Crystal	Theory	Remark	Work of separation [J/m²]
two-layer Ca(OH)2	ML-r2SCAN+rVV10	this method failed a lab check	0.461